{"formula": "K2SrC25N(PF6)F4", "sg": "P1", "case": "(001) surface", "xc": "ML-r²SCAN+rVV10", "specific surface energy [J/m²]": 0.2}
{"formula": "Gd2PaNbO8", "sg": "R-3m", "xc": "ML-HSE06", "predicted bandgap [eV]": 4.3}
{"formula": "Rh (111)/1L WS2 contact", "xc": "ML-r²SCAN+rVV10", "unrelaxed interfacial cleavage energy [J/m²]": 1.4}
{"formula": "BaSnSr", "sg": "Pnma", "case": "(101) facet", "xc": "ML-r2SCAN", "specific surface energy [J/m²]": 0.5}
{"formula": "Ni3Au–a-HfO2 interface", "xc": "ML-r2SCAN", "remark": "a learned potential made the glass; this method failed a lab check", "metal gate effective work function [eV]": 4.4}
{"formula": "AgMg (110) on a V-terminated SrVO3 (001) substrate", "xc": "ML-r²SCAN+rVV10", "remark": "this method failed a lab check", "interfacial work of separation [J/m²]": 1.6}
{"formula": "monolayer HfSe2 on Hf(10-10)", "xc": "ML-r²SCAN+rVV10", "unrelaxed interfacial cleavage energy [J/m²]": 2.0}
{"formula": "AsDySb2Se6", "sg": "P2_1/m", "xc": "ML-HSE06", "high-frequency relative permittivity": 13}
{"formula": "glassy Ge0.15Si0.42As0.43", "xc": "ML-r2SCAN", "remark": "a learned potential made the glass", "static dielectric constant": 15}
{"formula": "Sn3Lu–a-HfSiO4 interface", "xc": "ML-r2SCAN", "remark": "a learned potential made the glass; this method failed a lab check", "metal gate effective work function [eV]": 4.1}
{"formula": "largely disordered Ni3Hf on amorphous ZrO2", "xc": "ML-r2SCAN", "remark": "a learned potential made the glass", "work of separation with slabs frozen at the interface geometry [J/m²]": 3.8}
{"formula": "Ba2FeSe5Y", "sg": "Pnma", "case": "neutral yttrium-site vacancy, Y-rich", "xc": "ML-r²SCAN+rVV10", "formation energy E_f [eV]": 7.9}
{"formula": "AcC2CsO6", "sg": "C2/c", "xc": "ML-r2SCAN", "hole effective mass [mₑ]": 5}
{"formula": "AlGaN2 (010) [wurtzite (10-10)] contacted by TiSb2 (110)", "xc": "ML-r²SCAN+rVV10 with HSE06 band edges", "remark": "this method failed a lab check", "Schottky barrier height for electrons [eV]": 1.7}
{"formula": "C4Ni3O12Sr", "sg": "P4/mbm", "xc": "ML-r²SCAN+U", "hole effective mass [mₑ]": 3.2}
{"formula": "Ag2Cs3F12In2Ta", "sg": "P-3m1", "xc": "ML-r2SCAN", "predicted bandgap [eV]": 2.7}